Properties predicted by machine learning for possibly hypothetical materials

K3In21As20Se4 (R3m) by ML-DFT (r2SCAN) → shear modulus G 22.9 GPa
Zn₃Cd in contact with a-Al₂O₃ by ML-DFT (r2SCAN) (remark: a learned potential made the glass; this method failed a lab check) → effective gate work function φm,eff 3.79 eV
InSb₀.₁₂₅As₀.₈₇₅/Ga₀.₅In₀.₅As heterojunction on MgSe₀.₅₆₂₅Te₀.₄₃₇₅(110) by ML-HSE06 + spin-orbit coupling (remark: this method failed a lab check) → Ev(InAs₀.₈₇₅Sb₀.₁₂₅) - Ev(In₀.₅Ga₀.₅As) 0.04 eV
LaAl0.75Sc0.25O3/Ba0.5Ca0.5Hf0.75Ge0.25O3 on SrTiO3(001) by an ML model of a dielectric-dependent hybrid + spin-orbit coupling (remark: this method failed a lab check) → Ev(LaAl₀.₇₅Sc₀.₂₅O₃) - Ev(Ba₀.₅Ca₀.₅Hf₀.₇₅Ge₀.₂₅O₃) 0.42 eV